Estimated by a model fitted to DFT

With estimated r2SCAN+rVV10, we obtain for FeSe2(010) covered by YB6(110) (remark: this method failed a lab check: work of separation) a W_sep of 1.46 J/m^2.